Surrogate-model predictions (not simulated directly)

In0.3125Ga0.6875As/In0.0625Al0.9375As on GaAs0.875P0.125(001) by ML-HSE06 + spin-orbit coupling (remark: this method failed a lab check) -> CBO (In0.0625Al0.9375As − In0.3125Ga0.6875As) 0.4 eV
Cu2RhO5 [C2/c] by ML-r²SCAN (remark: without LO-TO splitting) -> highest phonon wavenumber at q = 0 (without LO–TO splitting) 672 cm^-1
crystalline NbTa deposited on ZrO2 by ML-r²SCAN (remark: a learned potential made the glass; this method failed a lab check) -> metal gate effective work function 3.6 eV
LaPt5Ga [P4/mmm, no. 123] by ML-r²SCAN -> plasma frequency 4.5 eV
4H-SiC(000-1)–Nb3Te interface by ML-r²SCAN -> energy per unit interface area 1.6 J/m²
(001) SmPtGe2 surface [Immm, no. 71] by ML-r²SCAN -> vacuum work function 2.7 eV
Ba3Ag3B2S6O26 [P1, no. 1], at 300 K by ML-r²SCAN -> lattice contribution to thermal conductivity in the isotopically pure limit 0.9 W/m·K
bilayer VO2 by ML-r²SCAN+rVV10 (remark: this method failed a lab check) -> interlayer separation energy 0.48 J/m²
RuPdInSi [Imm2, no. 44] by ML-r²SCAN -> predicted Eg 0.0 eV
AgZn2GaTe4 [I-42m, no. 121] by ML-r²SCAN and r²SCAN+rVV10 -> static dielectric constant 11
(11-20) HfCr2ScCo8 surface [R3m, no. 160] by ML-r²SCAN -> surface energy γ 2.4 J/m²
Y7MgB8Ir10 [Pm, no. 6] by ML-r²SCAN -> bulk modulus K 180 GPa